Estimates from a network trained on simulations for possibly hypothetical materials (not first-principles results):

Ca(111) on WSi2(110) (molybdenum disilicide structure) by ML-r2SCAN+rVV10 -> separation between the metal and substrate slabs 2.44 Å
Ba₂GeLaO₆ (space group Fm3̄m) by ML-DFT-r2SCAN -> elastic modulus c44 34.8 GPa
CuNi2O3 (space group C2/m) by ML-r2SCAN+U -> estimated band gap including spin-orbit coupling 1.29 eV
trigonal MgI₂(0001) grown on tetragonal AgInSe₂(110) by ML-r2SCAN+rVV10 -> dipole potential step across the interface -0.16 eV
CsK3U4Mo2O20 (space group P-1) by ML-r2SCAN shifted to the HSE06 gap -> estimated absorption threshold measured from the band-gap energy 0.147 eV
AlCr₂O₈Sr (space group Cm) by ML-r2SCAN+U -> elastic modulus c33 96 GPa
C10H16F3NaN (space group P-1) by ML-r2SCAN+rVV10 -> estimated spin-orbit-corrected direct band-gap energy 3.51 eV
Al₂GaPt₉ (space group P4/mmm) by ML-DFT-r2SCAN -> minimum unscreened plasma energy over polarizations 4.03 eV